Estimated by a model fitted to DFT

Si-I, Ag_{Si}–Va_{Si} center / surrogate HSE06 / binding energy E_b (> 0 is attractive) for neutral pair from neutral constituents: 3.02 eV
monoclinic HfO2 (P21/c), In on Hf's site next to a vacancy of Hf / ML-predicted HSE06 / binding energy E_b (> 0 is attractive) for Fermi level at the host's own trapped hole's level: 0.46 eV
4H-SiC, Ag_{C}–Ga_{Si} center / ML-estimated HSE06 / binding energy E_b (> 0 is attractive) for Ag_{C}^{2+} + Ga_{Si}^{-} -> (Ag_{C}–Ga_{Si})^{+}: 1.63 eV
hexagonal GaN, Ga_{i}–Na_{i} center / ML-HSE06 (remark: shallow levels aren't counted) / ε(4+/2+) − E_v: 1.55 eV